Estimates, from a fitted model

# ML-estimated refractive index; ML-estimated band gap [eV]; ML-estimated melting point [kelvin]; ML-estimated mean atomic volume [Å³]
LiSiClO4: 1.57 6.26 700 13.10
BiI13Br3Cl3O13: 2.39 1.86 590 25.1